Estimated by a model fitted to DFT

According to ML-predicted DFT-r2SCAN, Mn migration by the interstitial mechanism in ZrO2 in P42/nmc (tetragonal, charge +3) has a migration barrier of 1.95 eV.
At the surrogate DFT-HSE06 level, the B–H complex (B_La–H_i) in rhombohedral LaAlO3 shows an E_bind for (B_La–H_i) (q = -1) from B_La (q = 0) + H_i (q = -1) (energy cost of separating the pair) of 2.31 eV.
According to ML-estimated DFT-HSE06, the Sc–Sr complex (Sc_La–Sr_La) in hexagonal La2O3 in P-3m1, #164 (remark: shallow levels aren't counted) has a (-1/-2) defect level below the bottom of the conduction band of 0.2 eV.
According to ML-predicted DFT-HSE06, Si on C's site next to interstitial F in C in Fd-3m (remark: shallow levels aren't counted) has an acceptor ionization energy (0/-1) of 0.77 eV.